Values estimated by a neural network for materials that may not exist (not first-principles results)

compound & symmetry & functional & remark & result \\
\hline
GaCu$_2$Ge$_3$Pd$_9$ & P6$_3$/mmc & ML-DFT (r2SCAN) & - & formation energy from the elements -0.4 eV per atom \\
MnZn$_2$SrF$_8$ & I-4 & ML-r2SCAN+U & without LO-TO splitting & highest optical phonon frequency at Γ 473 cm-1 \\